Values estimated by a neural network for known or invented materials

Calculations on the interchange of one As atom and one Bi atom in Ni₄Bi₇AsO₂₄ (space group Cmme) (charge: 0) with ML-r2SCAN+U yield a close anti-site pair energy of 1.50 eV.
With ML-GGA-PBEsol, we obtain for orthorhombic Cu₃LaBa₂O₇ a shear modulus G of 63 GPa.
Calculations on Co₂Zn (space group Fd3̄m) with ML-r²SCAN yield a bare plasma frequency ωpl of 6.38 eV.
With ML-r2SCAN with HSE06 band edges, we obtain for Pt2Ge on Si(111), with segregated S (remark: this method failed a lab check) an Ec − EF at the interface of 0.51 eV.
With ML-HSE06+SOC, we obtain for the In₀.₂₅Al₀.₃₇₅Ga₀.₃₇₅N/GaN interface (substrate: ZnO(101̄0)) (remark: this method failed a lab check) a valence band offset of In₀.₂₅Al₀.₃₇₅Ga₀.₃₇₅N with respect to GaN of -0.11 eV.
Calculations on SrLa₂GeBi₂N₂₂ (space group C2/c) with ML-r²SCAN yield a me* of 1.59 mₑ.
Calculations on the interchange of one Bi atom and one Sn atom in SnBiPd (space group I4₁md) (charge: 0) with ML-r²SCAN yield a close anti-site pair energy of 0.16 eV.
With ML-HSE, we obtain for Ge5O6 (space group P2/c) a predicted E_gap of 2.85 eV.
With ML-r2SCAN with HSE06 band edges, we obtain for WRh3 on α-Ga2O3(0001) (remark: this method failed a lab check) an Ec − EF at the interface of 1.27 eV.
Calculations on Pna21 MgSiN2(010) on F-43m InP(110) with ML-r2SCAN+rVV10 (remark: this method failed a lab check) yield an interface separation energy of 0.96 J/m².
Calculations on Siᵢ in ordered Si₁.₈Ge₁.₂N₄ (space group P6₃/m) with ML-DD-RSH-CAM (remark: further charges may be stable) yield a charge-state transition level (+/0) referenced to the VBM of 4.08 eV.
With ML-r²SCAN, we obtain for Ag and P on each other's sites in Ag2CuP4O12 (space group C2/c) (charge: 0) a close anti-site pair energy of 4.47 eV.